# Neural-network predictions for possibly hypothetical materials (not calculations)

Compound  Symmetry  System  Method  Remark  Result
CaSnO3/NaSbO3, pseudomorphic on SrSnO3(001)  -  -  an ML model of a dielectric-dependent hybrid + spin-orbit coupling  this method failed a lab check  valence band offset Ev(first layer) − Ev(second layer) -0.2 eV
MgCdO2  Pmc21  -  ML-HSE06 with spin-orbit coupling where it matters, over all directions  -  average electron effective mass 0.3 mₑ
P42/mnm IrO2(100) on P4/nmm LaSF(001)  -  -  ML-r²SCAN+rVV10 with HSE06 band edges  this method failed a lab check  electron barrier height 0.6 eV
Ba18H20Br4O8  P-1  -  ML-r²SCAN+rVV10  -  average electron effective mass 1.7 mₑ
cubic CaO(100) on a tetragonal BAsO4(100) substrate  -  -  ML-r²SCAN+rVV10 with HSE06 band edges  -  valence band offset Ev(film) − Ev(substrate) 5.2 eV
melt-quenched amorphous SiO2-La2O3-Al2O3 (27.3 mol% La2O3 and 12.6 mol% Al2O3, balance SiO2)  -  -  ML-r2SCAN meta-GGA  a learned potential made the glass  estimated band gap including tail states 4.5 eV
Zr18Sc7AsO49  Pm  -  ML-r2SCAN meta-GGA  -  E_form -3.6 eV atom⁻¹
rhombohedral K3Au3Bi2  #166  -  ML-r²SCAN+rVV10  -  bulk elastic modulus 25 GPa
InSe(0001) (P63/mmc) with a tetragonal CuMnAs(100) overlayer  -  -  ML-r²SCAN+rVV10 with HSE06 band edges  this method failed a lab check  electron barrier height -0.1 eV
melt-quenched amorphous Se65Ge15Sb14Al6  -  -  an ML model of a learned potential  -  mass density ρm 4.4 g/cm^3
bilayer Ta2Pd3Te5  -  -  ML-r²SCAN+rVV10  this method failed a lab check  interlayer separation energy 0.35 J/m^2
In0.125Ga0.875As0.625P0.375/Ge, pseudomorphic on ZnS(001)  -  -  ML-HSE06 + spin-orbit coupling  this method failed a lab check  valence band offset Ev(first layer) − Ev(second layer) -0.8 eV
BaTiO3/NaSbO3, pseudomorphic on PrScO3(001)  -  -  an ML model of a dielectric-dependent hybrid + spin-orbit coupling  this method failed a lab check  valence band offset Ev(first layer) − Ev(second layer) 0.8 eV
IrO2/CdZnTe2(001)  -  -  ML-r2SCAN meta-GGA  -  γ_int -0.5 J/m^2
NiGa2S4  P4122  (102) surface, from the bulk band edges  ML-HSE06 hybrid DFT  -  VBM depth below vacuum 6.5 eV
antiperovskite Cu3ZnN  -  -  ML-r2SCAN meta-GGA  -  ħω_p 3.8 eV
tetragonal Fr2CrF5  #123  -  ML-r²SCAN+U  -  estimated energy band gap 3.3 eV
TiN(001) deposited on Ca-ended CaZrO3(010)  -  -  ML-r²SCAN+rVV10  this method failed a lab check  work of separation (WoS) 1.1 J/m^2
monoclinic Mg2HgSe3  #9  Li-on-Mg substitution  ML-r²SCAN+rVV10 with HSE06 band edges  further charges may be stable  (0/-) charge transition level above the VBM 0.5 eV
monoclinic CsPbVO4 (100)  #11  -  ML-r2SCAN meta-GGA  -  specific surface energy 0.2 J/m^2
orthorhombic Pu7GeS5  #63  neutral S vacancy, S-rich  ML-r2SCAN meta-GGA  -  E_form 4.6 eV
orthorhombic CsAgThTe3  #63  -  ML-r2SCAN meta-GGA  -  ε_elec from r2SCAN 6.7
rhombohedral ordered LiTa0.5Nb0.5O3  #146  W-on-Ta substitution  an ML model of the study of a defect (r²SCAN, against HSE06's band edges, with one trapped carrier's self-interaction removed)  further charges may be stable  E_form (mid-gap Fermi level, growth conditions favoring the defect) -0.9 eV
Sr2SnSiAs4  I-4  Al on Sn's site  ML-r²SCAN+rVV10 with HSE06 band edges  further charges may be stable  (0/-) charge transition level above the VBM 0.0 eV